A fitted model's guesses (not simulated directly).

the interface between Ag(001) and β-YF3-type YF3(001) was studied in ML-r²SCAN+rVV10 (remark: this method failed a lab check), where its work of separation W_sep equals 0.55 J/m^2.
Within ML-r²SCAN+rVV10, the interface between Y(0001) and Ta-terminated ε-Fe2N-type Ta2N(10−11) (remark: this method failed a lab check) is found to have a work of separation W_sep of 3.53 J/m^2.
Within ML-r²SCAN+rVV10, TiN(001) on SnO2-ended BaSnO3(001) (cubic perovskite structure) (remark: this method failed a lab check) is found to have a work of separation W_sep of 2.03 J/m^2.
Within ML-r²SCAN+rVV10, the interface between NiAl(110) and delafossite-type PdCoO2(01−12) (remark: this method failed a lab check) is found to have a work of separation W_sep of 2.38 J/m^2.
Within ML-r²SCAN+rVV10, the interface between Ni(001) and Fe2P-type Pd2Si(0001) (remark: this method failed a lab check) is found to have a work of separation W_sep of 3.56 J/m^2.
the interface between La(111) and orthorhombic perovskite-type LaScO3(010) was studied in ML-r²SCAN+rVV10 (remark: this method failed a lab check), where its work of separation W_sep equals 2.19 J/m^2.
the interface between Pt(001) and anti-rutile-type Ti2N(111) was studied in ML-r²SCAN+rVV10 (remark: this method failed a lab check), where its work of separation W_sep equals 4.70 J/m^2.
K(110) on VC(001) (rock salt structure) was studied in ML-r²SCAN+rVV10 (remark: this method failed a lab check), where its work of separation W_sep equals 0.85 J/m^2.
Within ML-r²SCAN+rVV10, the interface between RuAl(110) and orthorhombic perovskite-type LaInO3(001) (remark: this method failed a lab check) is found to have a work of separation W_sep of 2.09 J/m^2.
the interface between Au(111) and CrB-type NbB(010) was studied in ML-r²SCAN+rVV10 (remark: this method failed a lab check), where its work of separation W_sep equals 3.63 J/m^2.
the interface between Pb(001) and rock salt-type NaCl(001) was studied in ML-r²SCAN+rVV10 (remark: this method failed a lab check), where its work of separation W_sep equals 0.22 J/m^2.
the interface between Rh(111) and rutile-type MgF2(100) was studied in ML-r²SCAN+rVV10 (remark: this method failed a lab check), where its work of separation W_sep equals 0.42 J/m^2.